Machine-learning estimates, not calculations

cubic V3Ge (110) covered by tetragonal Ti5Si4 (101)
functional: estimated r²SCAN+rVV10
work of separation: 4.77 J/m²

monoclinic Sr2B2O5 (001) covered by hexagonal Ti2AlC (0001)
functional: estimated r²SCAN+rVV10
remark: this method failed a lab check: work of separation
work of separation: 1.41 J/m²